A fitted model's guesses (not first-principles results):

Formula; Space group; Case; Theory; Remark; Result
rhombohedral Sr₂TiVO₆; R3̄m; -; ML-r²SCAN+U; -; hole effective mass 3.9 m_0
monoclinic SrSn(PO₄)₂; C2/c; at 300 K; ML-r²SCAN; -; monoisotopic lattice thermal conductivity 2.64 W/mK
monolayer WSe2 on VS2; -; -; ML-r²SCAN+rVV10; -; W_ad (unrelaxed) 0.35 J m⁻²
Ti(0001) on Li-ended LiAlO2(101) (γ-LiAlO2 structure); -; -; ML-r²SCAN+rVV10 with HSE06 band edges; -; φ_Bn 1.41 eV
V5GeC2; Immm; (100) surface; ML-r²SCAN; -; work function Φ 3.94 eV
CdZnMn2Te4; I-42m; -; ML-HSE; -; estimated band gap 2.51 eV
melt-quenched amorphous Hf–La–Ta–O (27.9 at.% Hf, 3.7 at.% La, 2 at.% Ta and 66.4 at.% O); -; -; ML-r²SCAN+rVV10; a learned potential made the glass; modulus of elasticity 136 GPa
Zn(0001)/La₂SiO₅(1̄01) stack; -; -; ML-r²SCAN+rVV10 with HSE06 band edges; -; φ_Bn 2.67 eV
Ca(001)/HfC(110) stack; -; -; ML-r²SCAN+rVV10; this method failed a lab check; work of separation 2.82 J m⁻²
melt-quenched amorphous Si–Ta–O–N (25.4 at.% Si, 8.9 at.% Ta, 50.5 at.% O and 15.1 at.% N); -; -; an ML model of a learned potential; -; density 3.84 g/cm³
monoclinic BiInTeS₂; P2₁/m; Mg incorporated on the In sublattice, in the growth that favours it most; ML-r²SCAN+rVV10 with HSE06 band edges; further charges may be stable; formation energy ΔE_f with the Fermi level at the center of the bandgap 0.52 eV
monoclinic Fe(NH₃)₂PO₄; P2/c; -; ML-r²SCAN, quasi-harmonic to first order; -; α_V/3 at 300 K (r2SCAN) 15.3 ×10⁻⁶ K⁻¹
TiN(110)/single-layer PbI₂ contact; -; -; ML-r²SCAN+rVV10; -; W_ad (unrelaxed) 1.61 J m⁻²
amorphous Sb5Si7Te75Se13; -; -; an ML model of a learned potential; -; density 5.35 g/cm³
NbCo4Ga3; Im-3m; (310) surface; ML-r²SCAN; -; energy of fluorine adsorption with the regularized-restored SCAN (r²SCAN) functional -1.69 eV
cubic Rb₃Cu₂Ag₂F₁₂; F4̄3m; -; ML-r²SCAN+D4; -; shear modulus 28.1 GPa
triclinic ordered Ba₀.₁Sr₀.₈Ca₀.₁O; P1̄; -; ML-r²SCAN+rVV10; -; estimated band gap 3.57 eV
TaVGeC; P-3m1; -; ML-r²SCAN; -; shear modulus 109 GPa
cubic Cd₂BaTe₃; P2₁3; -; ML-DD-r²SCANH with spin-orbit coupling; -; estimated band gap 2.29 eV
orthorhombic copper niobium sulfide (Cu₃NbS₄); Imma; at 300 K; ML-r²SCAN+rVV10; -; monoisotopic lattice thermal conductivity 3.5 W/mK
GdHf6NbO16; I4cm; -; ML-r²SCAN; -; ion-clamped dielectric constant (r²SCAN) 4.73
RbMnCl3·2H2O; P-1; -; ML-r²SCAN+U; -; hole effective mass 11.4 m_0
monolayer MoSSe (S side down) on RhTe2; -; -; ML-r²SCAN+rVV10; -; W_ad (unrelaxed) 0.32 J m⁻²
monoclinic Ga₄HfS₈; P2/m; -; ML-DD-r²SCANH with spin-orbit coupling; -; estimated band gap 2.08 eV
BiGa₀.₂₅Al₀.₇₅O₃/YLu₀.₂₅In₀.₇₅O₃ heterojunction, strained to NdScO₃ (001); -; -; an ML model of a dielectric-dependent hybrid + SOC; this method failed a lab check; barrier height for holes going from the first layer to the second layer 0.40 eV
hexagonal BaAgSb; P6₃/mmc; Sr incorporated on the Ag sublattice; ML-r²SCAN+rVV10 with HSE06 band edges; further charges may be stable; (1+/0) level relative to the valence band maximum 0.46 eV
tetragonal ZnNbCu₂ (001); P4/nmm; -; ML-r²SCAN; -; work function Φ 4.31 eV
orthorhombic Rb₇SrCr₇SeS₁₄ (110); Pmc2₁; -; ML-r²SCAN+rVV10; -; ionisation energy 3.23 eV
HoVB4; Pbam; -; ML-r²SCAN; -; plasma frequency 1.78 eV
monoclinic Ba₂Sn₂Ge; C2/m; -; ML-r²SCAN; -; estimated band gap 0.00 eV
β-Ga₁.₅In₀.₅O₃/β-Al₁.₂₅In₀.₅Ga₀.₂₅O₃ heterojunction, strained to β-Al₀.₅In₀.₂₅Ga₁.₂₅O₃ (010); -; -; an ML model of a dielectric-dependent hybrid + SOC; this method failed a lab check; barrier height for holes going from the first layer to the second layer 0.19 eV
tetragonal La₂Rh₅SiB₂; P4/mbm; B_Si + Si_B antisite pair, charge: 0; ML-r²SCAN; -; close anti-site pair energy 1.80 eV